Estimates, from a fitted model

# ML-estimated shear modulus [GPa]; ML-estimated thermal conductivity [W/(m K)]
Te2RhS3 | 28.2, 3.0
NbC2 | 208, 61
Nb3Si5 | 147, 22
HoN0.04Sb0.96 | 40.8, 11
CaCu3Ti3.82Fe0.18O12 | 108, 3.2
NAlNi | 91, 25
CoH8Br2O4 | 11.3, 1.8
Lu2Zr2O7 | 94, 1.8